Estimates, from a fitted model

For each compound: ML-estimated dielectric constant ε_∞; ML-estimated band gap E_g [electronvolts]
Be$_{0.8}$Sr$_{0.2}$F$_{2}$ | 1.8 11.15
Li$_{2}$ZnSi$_{2}$O$_{6}$ | 2.6 6.67
Tb2CuO4 | 5.9 1.52
Sr$_{3}$Mo$_{2}$O$_{9}$ (R$\bar{3}$c, no. 167) | 3.9 3.46
MnBi$_{0.85}$Sb$_{1.15}$Te$_{4}$ (R$\bar{3}$m, no. 166) | 28 0.13
cadmium cobaltite (CdCo$_{2}$O$_{4}$) | 5.8 1.71
LiPr2NbO6 | 4.5 3.94
Al$_{0.12}$Ga$_{0.38}$Eu$_{0.35}$In$_{0.15}$As | 11 0.79